Output of a DFT surrogate for known or invented materials (not simulated directly)

Task: estimate the ML-r²SCAN result for HfTi2Nb3 [#156].
Answer: AU 0.28

Q: What does ML-r²SCAN give for Lu3AgO [#221]?
A: The AU is 0.05.